Predictions of a model fitted to DFT for materials that may not exist (not calculations)

We ran an ML model of the study of adsorption in HSE06 (starting from r2SCAN's structures) on a (001) slab of orthorhombic TbFeAl2 [Cmcm, No. 63] and found that its DFT-HSE06 adsorption energy of atomic sulfur is -2.98 eV. We ran ML-r2SCAN+rVV10 on a learned potential's paths on Sr vacancy diffusion in monoclinic Sr3In2As4 [C2/c, No. 15] (ion charge: 2, path: the easiest) and found that its E_mig is 0.95 eV. We ran ML-r2SCAN+rVV10 on a learned potential's paths on Pb migration by the vacancy mechanism in KPb4LaSe6 [I41/amd] (charge: 2, path: the easiest) and found that its E_mig is 1.35 eV. We ran ML-r2SCAN with HSE06's shift on non-crystalline SiAlOxNy (Si:Al = 63:37, O:N = 40:60) (remark: a learned potential made the glass; this method failed a lab check) and found that its estimated Tauc bandgap Eg is 4.96 eV.